Approximate values: calculated results with some random noise added.

The approximate r²SCAN result for the ΔG_seg at grain boundaries of Pd solute in Ta at 600 K is about -0.34 eV.
Result for a F monovacancy adjacent to a Na-on-Ca substitution in cubic calcium difluoride (No. 225), approximate HSE06 level, association energy (neutral pair from neutral constituents, positive = bound): about 7.10 eV.
We report the approximate r²SCAN donor level (+1/0) above E_v for a Zr-on-Sc substitution adjacent to a F-on-O substitution in C-type scandium sesquioxide as about 3.4 eV.
The short answer is that the approximate HSE06+SOC band offset CBM(Al0.25Ga0.75N) − CBM(GaN) for the GaN/AlGaN (Al content 25%) heterojunction on GaN(10−10) is 0.09 eV.
Estimated double acceptor level (-1/-2) below E_c for an Y-on-Hf substitution adjacent to a C-on-O substitution in monoclinic hafnium zirconate (No. 7, an ordered alloy) (approximate HSE06): about 2.47 eV.
Based on approximate LDA (VASP), the segregation energy normalised per defect for a Σ9(114) grain boundary in Co, second form, with C in hole 1 and C in hole 3 is estimated at 0.08 eV.
The value we adopt for the approximate HSE06 migration barrier along [0 0 1] of Co diffusing interstitially in rutile germanium(IV) oxide (No. 136, charge state +2, unpaired electrons: 1) (remark: By the program's test, r2SCAN's top is a crossing of two electronic states, and not a smooth saddle; If the spin changes on the way, to 3 unpaired electrons, the barrier in r2SCAN could be as low as 0.66 eV; If the spin changes on the way, to 3 unpaired electrons, the barrier in HSE06 could be as low as 0.41 eV) is about 1.1 eV.
Question: For Si0.5Ge0.5 contacted by amorphous Ti0.62(Si,Ge)0.38 (sample 4) with Se in place of Ge at site 3 of plane 3 (neighboring atoms: 3 Ge, 1 Si), what is the segregation energy relative to the bulk in approximate r2SCAN (Ansatz, on VASP's structure)? Answer: about -1.2 eV.
In the approximate PBE0 description of a Ti-on-Hf substitution adjacent to an Al-on-Hf substitution in baddeleyite-type hafnium(IV) oxide (remark: the host may rearrange around Al_Hf–Ti_Hf(+1)), the donor level (+1/0) above E_v is about 1.19 eV.
In the approximate r2SCAN (VASP, relaxed, k points: 6) description of Si0.5Ge0.5 contacted by amorphous Ti0.33(Si,Ge)0.67 (sample 4) with Al in place of Ge at site 3 of plane 5 (neighboring atoms: 1 Ge, 3 Si), the change in electron barrier height (ΔΦ_B,n) is about 0.80 eV.
For the CuInO2(11-20)/GaAs(110) heterojunction, the band offset CBM(CuInO2) − CBM(GaAs) at the approximate r2SCAN+rVV10 with HSE06 band edges level of theory is 0.17 eV.
The entry for F at an interstitial site adjacent to a F-on-O substitution in baddeleyite (zirconium(IV) oxide) (remark: F_O–F_i can rearrange into a lower defect; the host may rearrange around F_i(0); F_i can rearrange into a lower defect) records the approximate HSE06 association energy (neutral pair from neutral constituents, positive = bound) as about 4.40 eV.
Note that the approximate HSE06 metastable double acceptor level (-1/-2) above E_v for H at an interstitial site adjacent to a Hf monovacancy in monoclinic hafnium(IV) oxide (No. 14) is 2.26 eV.
For Mg on Si's site next to P on Si's site in alpha-quartz SiO2 (P3221) (remark: the host may rearrange around Mg_Si–P_Si(+1)), we find the approximate PBE0 donor level (+1/0) above E_v to be about 1.85 eV.
This section concerns the WO3(001)/Cu2CdSnS4(001) heterojunction, whose band offset CBM(WO3) − CBM(Cu2CdSnS4) in approximate r2SCAN+rVV10 with HSE06 band edges is -1.7 eV.
With the approximate HSE06 functional, the association energy (neutral pair from neutral constituents, positive = bound) for a P-on-Si substitution adjacent to a N-on-C substitution in 4H-carborundum (No. 186) works out to 0.6 eV.
The approximate r²SCAN prediction for the lowest energy found at a separation of 4.5 Å relative to the nearest-neighbor pair (charge state -2) of a Zn-on-Ga substitution adjacent to a Ca-on-Ga substitution in gallium mononitride is -0.3 eV.
